Task: estimate the ML-r²SCAN with HSE06 band edges result for a gallium-on-antimony antisite defect in tetragonal ordered Ga0.5Al0.5Sb (I-42d, No. 122) (remark: further charges may be stable).
Answer: (+1/0) donor level above the valence band 0.05 eV

Q: What does ML-DFT (r2SCAN) give for tetragonal ordered Hg0.5Zn0.5S (I-42d, No. 122) (temperature: 300)?
A: The isotope-pure κph at T = 300 K, averaged over directions (BTE, r2SCAN) is 1.22 W/(m K).

Task: estimate the ML-r²SCAN with hybrid band edges result for amorphous TiS2 on InGaAs2 (remark: a learned potential made the glass; this method failed a lab check).
Answer: conduction band offset (TiS2 relative to InGaAs2) 1.35 eV

Task: estimate the ML-DFT (r2SCAN) result for trigonal Th2PdC (P3m1, No. 156).
Answer: shear modulus 28.4 GPa